Machine-learning estimates for known or invented materials (not calculations).

With ML-r2SCAN+rVV10, we obtain for the palladium ditelluride–zirconium diselenide monolayer interface a unrelaxed work of separation of 0.3 J/m².

Calculations on NbCoPt$_{6}$ intermetallic in No. 12 with ML-DFT (r2SCAN) yield a plasma frequency of 3.4 eV.

Calculations on WMnFe$_{3}$Ge (tungsten manganese iron germanide) in No. 38 with ML-r2SCAN+rVV10 yield a bulk modulus of 174 GPa.

Calculations on MnZn$_{14}$PtAu$_{9}$ intermetallic in No. 140 with ML-DFT (r2SCAN) yield a bulk modulus of 120 GPa.

Calculations on the cubic boron nitride (110)/trigonal CaMg$_{2}$Sb$_{2}$(10$\bar{1}$1) interface with ML-r2SCAN+rVV10 with HSE06 band edges yield a valence offset (film less substrate) of -3.9 eV.

Calculations on a neutral O vacancy in Li2Ca(CO3)2 in R-3 (O-rich) with ML-DFT (r2SCAN) yield a formation energy of 4.8 eV.

Calculations on Sr$_{4}$Co$_{2}$Ir$_{2}$O$_{13}$ (strontium cobalt iridium oxide) in No. 11 with ML-r2SCAN, quasi-harmonic to first order yield a mean linear thermal expansion at 300 K by r2SCAN of 10 10⁻⁶/K.

Calculations on TiAl(101) on SnO2(100) (rutile structure) with ML-r2SCAN+rVV10 with HSE06 band edges yield an electron barrier of -0.6 eV.